These calculated values have been blurred a little, so none is exact

approximate HSE gives the Ga(Si)-Zn(Si) associate in silicon (Si) an E_b (positive = bound) for (Ga(Si)–Zn(Si))^1- formed from Ga(Si)^1- + Zn(Si)^0 of 1.07 eV.